All results below come from a machine-learned surrogate that estimates what the named method would give; none is a calculation or measurement. Some random noise has been added.

If estimated r2SCAN is used for one Ni atom in an interstitial position at the interface that SiGe(001) forms with Ru2Si (remark: an idealized interface), the resulting energy of segregation (dopant at the optimal interface site minus dopant in the semiconductor) is about -0.9 eV.
Checked the estimated r2SCAN+rVV10 work of adhesion (energy per area to part the interface into relaxed surfaces, leaving the impurity where the energy is lower) for Zn(0001) on rutile-type SiO2(100) with an amount of S equivalent to 0.60 ML where the two meet (remark: this method failed a lab check: a work of adhesion's change between two substrates) and got 0.3 J/m2.
According to estimated r2SCAN+rVV10, the relaxed film-substrate work of separation for a film of Ru(0001) on Zr-ended orthorhombic perovskite-type CaZrO3(010) with Cl at an areal density of 7.3 nm^-2 at the interface (remark: this method failed a lab check: a work of adhesion's change between two substrates) equals 0.7 J/m2.
Using estimated HSE06, we find that the incremental interstitial binding energy for the defect in Si (Fd-3m) made by adding interstitial O to the vacancy-dopant cluster P4V (remark: all defects neutral) is 0.1 eV.
The short answer is that the estimated r2SCAN+rVV10 interfacial work of separation for an interface holding an amount of N equivalent to 0.60 ML between Rh(111) and CuAl2-type Ni2B(101) (remark: this method has passed no lab check, and failed one on pairs that react) is 2.95 J/m2.
